Machine-learning estimates, not calculations

{"compound": "zinc-blende silicon carbide", "system": "Cl–vacancy defect pair (Cl_Si–V_Si)", "method": "ML-estimated HSE06", "E_b for neutral defects (positive if bound) [eV]": 2.77}
{"compound": "diamond cubic silicon", "space_group": "Fd-3m", "system": "C–Nb defect pair (C_Si–Nb_Si)", "method": "ML-predicted HSE06", "E_b for neutral defects (positive if bound) [eV]": 0.49}
{"compound": "wurtzite GaN", "space_group": "P63mc", "system": "Se on N's site next to interstitial Cr", "method": "estimated HSE06", "E_b for neutral defects (positive if bound) [eV]": 0.19}
{"compound": "zinc-blende gallium arsenide", "space_group": "F-43m", "system": "As–Sr defect pair (As_Ga–Sr_Ga)", "method": "ML-estimated HSE06", "E_b for (As_Ga-Sr_Ga)′ formed from As_Ga× + Sr_Ga′ (positive if bound) [eV]": 0.28}